| Formula | Space group | Functional | Fröhlich polaron constant α of conduction electrons |
|---|---|---|---|
| Ca1 F21 Hg2 Sb3 | P-1 | ML-r²SCAN | 5.1 |
| Ga2S3 (gallium(III) sulfide) | P6_1 | ML-r²SCAN | 0.82 |
| Al2 Ca1 F15 Na7 | P2_1 | ML-r²SCAN | 5.4 |
| As1 Ni1 S3 | C2/m | ML-r²SCAN+rVV10 and r²SCAN | 0.366 |